Estimated by a model fitted to DFT

4H-silicon carbide, Cl replacing C adjacent to vanadium replacing C by ML-HSE06 (remark: shallow levels aren't counted) => (-1/-2) CTL below the CBM 0 eV
α-aluminum oxide (space group R3̄c), Be replacing Al adjacent to Sr replacing Al by ML-estimated HSE06 => E_b ((Be_Al-Sr_Al)⁰ from Be_Al⁰ + Sr_Al⁰, positive means attraction) 1.43 eV